Machine-learning estimates, not calculations

[surrogate r2SCAN+rVV10] perovskite calcium stannate (001) covered by ZrRh3(100) (remark: this method failed a lab check: work of separation): work of separation W_sep = 2.78 J/m2
[surrogate r2SCAN+rVV10] lithium hexafluorozirconate (20-21) covered by Pt2B(0001) (remark: this method failed a lab check: work of separation): work of separation W_sep = 0.28 J/m2
[surrogate r2SCAN+rVV10] aluminum nitride (10-10) covered by Pt2Si3(0001) (remark: this method failed a lab check: work of separation): work of separation W_sep = 2.21 J/m2
[surrogate r2SCAN+rVV10] La2GeI2(0001) covered by TiRu(110) (remark: this method failed a lab check: work of separation): work of separation W_sep = 0.77 J/m2
[surrogate r2SCAN+rVV10] SrNiF6(11-20) covered by AlO2H(100): work of separation W_sep = 0.58 J/m2
[surrogate r2SCAN+rVV10] hexagonal lanthanum(0001) covered by zirconium monogermanide (110): work of separation W_sep = 2.25 J/m2
[surrogate r2SCAN+rVV10] calcium magnesium nitride (0001) covered by niobium monoxide (100) (remark: this method failed a lab check: work of separation): work of separation W_sep = 1.74 J/m2
[surrogate r2SCAN+rVV10] beryllium sulfide (111)B covered by calcium iodide (0001): work of separation W_sep = 0.19 J/m2
[surrogate r2SCAN+rVV10] Li2CeP2(0001) covered by terbium(10-11) (remark: this method failed a lab check: work of separation): work of separation W_sep = 1.71 J/m2
[surrogate r2SCAN+rVV10] Im-3m Cs(111) on P4/mmm PdHg(101): work of separation W_sep = 1.03 J/m2
[surrogate r2SCAN+rVV10] aluminum phosphate (10−12) (berlinite structure)–cerium(001) interface (remark: this method failed a lab check: a work of adhesion's change between two substrates): work of separation W_sep = 1.61 J/m2
[surrogate r2SCAN+rVV10] P63/mmc Co(10-10) on Fm-3m RbF(100) (remark: this method failed a lab check: work of separation): work of separation W_sep = 0.53 J/m2
[surrogate r2SCAN+rVV10] tungsten trioxide (010) (monoclinic tungsten trioxide structure)–nickel monoaluminide (110) interface (remark: this method failed a lab check: a work of adhesion's change between two substrates): work of separation W_sep = 1.26 J/m2
[surrogate r2SCAN+rVV10] strontium orthovanadate (0001) covered by molybdenum mononitride (11-20) (remark: this method failed a lab check: work of separation): work of separation W_sep = 1.89 J/m2
[surrogate r2SCAN+rVV10] Im-3m W(110) on P4/nmm BiOBr(001) (remark: this method failed a lab check: work of separation): work of separation W_sep = 0.45 J/m2
[surrogate r2SCAN+rVV10] uranium trioxide (100) covered by Co2FeAl(100) (remark: this method failed a lab check: work of separation): work of separation W_sep = 2.25 J/m2
[surrogate r2SCAN+rVV10] I-43d Y2C3(100) on I4/mmm Ba2ZrO4(001) (remark: this method failed a lab check: work of separation): work of separation W_sep = 1.01 J/m2
[surrogate r2SCAN+rVV10] Ti2GaN(0001) covered by TaMoN(001): work of separation W_sep = 3.38 J/m2
[surrogate r2SCAN+rVV10] P63/mcm Y5Si3(0001) on Pnma Ni2Si(101): work of separation W_sep = 2.92 J/m2
[surrogate r2SCAN+rVV10] tetragonal molybdenum dioxide (100) covered by ScNi2(111): work of separation W_sep = 3.09 J/m2
[surrogate r2SCAN+rVV10] titanium disilicide (010) (Cmcm) covered by LaGa2(0001): work of separation W_sep = 3.01 J/m2
[surrogate r2SCAN+rVV10] LiAlSi(110) covered by SrBiO3(10-1): work of separation W_sep = 3.18 J/m2
[surrogate r2SCAN+rVV10] beryllium oxide (0001)A covered by zirconium(10-10) (remark: this method failed a lab check: work of separation): work of separation W_sep = 2.44 J/m2
[surrogate r2SCAN+rVV10] Immm RbO(001) on P4mm PbTiO3(100): work of separation W_sep = 0.46 J/m2
[surrogate r2SCAN+rVV10] lithium chloride (100) covered by Nb3Pt(110) (remark: this method failed a lab check: work of separation): work of separation W_sep = 0.75 J/m2
[surrogate r2SCAN+rVV10] boron(10-11) covered by BaMg2Bi2(0001): work of separation W_sep = 2.03 J/m2
[surrogate r2SCAN+rVV10] tetragonal barium titanate (100) covered by platinum(110) (remark: this method failed a lab check: work of separation): work of separation W_sep = 1.82 J/m2
[surrogate r2SCAN+rVV10] palladium monosilicide (011) (MnP structure)–rhodium(001) interface (remark: this method has passed no lab check, and failed one on pairs that react): work of separation W_sep = 4.15 J/m2
[surrogate r2SCAN+rVV10] I4/mmm Ba2SnO4(001) on P3121 BaZnO2(01-12): work of separation W_sep = 0.79 J/m2
[surrogate r2SCAN+rVV10] Pnma TlAgTe(100) on P4/nmm PrOI(001): work of separation W_sep = 0.21 J/m2
[surrogate r2SCAN+rVV10] Fm-3m NbN(100) on Immm V3B4(112): work of separation W_sep = 2.96 J/m2
[surrogate r2SCAN+rVV10] lithium hydride (100) covered by nickel(100) (remark: this method failed a lab check: work of separation): work of separation W_sep = 1.84 J/m2